{"formula": "Mg3Ti5AgBi18Pb6", "sg": "P-3m1", "xc": "ML-r2SCAN", "shear modulus G [GPa]": 15.9}
{"formula": "UPu4S10", "sg": "Fd-3m", "xc": "ML-r2SCAN", "shear modulus G [GPa]": 26.2}
{"formula": "Be3SeS2", "sg": "Cc", "xc": "ML-r2SCAN+rVV10", "shear modulus G [GPa]": 64}
{"formula": "Co5Pd", "sg": "Cmmm", "xc": "ML-r2SCAN", "shear modulus G [GPa]": 86}
{"formula": "Sc2PdAuAl4", "sg": "Amm2", "xc": "ML-r2SCAN", "shear modulus G [GPa]": 68}
{"formula": "AsSCN", "sg": "P63mc", "xc": "ML-r2SCAN", "shear modulus G [GPa]": 7.3}
{"formula": "C6H15Cu6NS5", "sg": "P-1", "xc": "ML-r2SCAN+rVV10", "shear modulus G [GPa]": 11.1}
{"formula": "Ge7Si25", "sg": "P1", "xc": "ML-r2SCAN", "shear modulus G [GPa]": 66}
{"formula": "Cs3SnPo3", "sg": "C2/m", "xc": "ML-r2SCAN+rVV10", "shear modulus G [GPa]": 6.3}
{"formula": "AlCuSi2TePd", "sg": "F-43m", "xc": "ML-PBEsol", "shear modulus G [GPa]": 22.5}
{"formula": "Zr8Sc8TiSnGe14", "sg": "P-1", "xc": "ML-r2SCAN", "shear modulus G [GPa]": 69}
{"formula": "CsInBi", "sg": "C2221", "xc": "ML-r2SCAN", "shear modulus G [GPa]": 6.7}
{"formula": "La2PdGe", "sg": "Fm-3m", "xc": "ML-r2SCAN+rVV10", "shear modulus G [GPa]": 21.8}
{"formula": "SiSnGe2O8", "sg": "Cc", "xc": "ML-r2SCAN", "shear modulus G [GPa]": 77}
{"formula": "Ce4Sn5Ge2", "sg": "P2/m", "xc": "ML-r2SCAN", "shear modulus G [GPa]": 35.2}
{"formula": "Ca3TiAl2Si2PtO14", "sg": "P-1", "xc": "ML-r2SCAN", "shear modulus G [GPa]": 69}
{"formula": "W2Ir3B5", "sg": "P-6m2", "xc": "ML-r2SCAN", "shear modulus G [GPa]": 168}
{"formula": "Zr3Cu12Ge6N2O13", "sg": "C2/m", "xc": "ML-r2SCAN", "shear modulus G [GPa]": 37.6}
{"formula": "Mg6GaN5", "sg": "P63/mcm", "xc": "ML-r2SCAN", "shear modulus G [GPa]": 66}
{"formula": "LaY2As3", "sg": "Immm", "xc": "ML-r2SCAN", "shear modulus G [GPa]": 52}
{"formula": "Zr4Mo2C5", "sg": "P63mc", "xc": "ML-r2SCAN", "shear modulus G [GPa]": 154}
{"formula": "Li6Ga5Cu4Si9Pd6", "sg": "Pnma", "xc": "ML-r2SCAN", "shear modulus G [GPa]": 56}
{"formula": "ThRhSi", "sg": "P-62m", "xc": "ML-r2SCAN", "shear modulus G [GPa]": 54}
{"formula": "Sb2S", "sg": "P-3m1", "xc": "ML-r2SCAN", "shear modulus G [GPa]": 17.2}